| crystal | space group | method | bulk modulus B_0 [GPa] |
|---|---|---|---|
| La-V-Ga compound LaVGa3 | P6_3/mmc, #194 | ML-r2SCAN | 82 |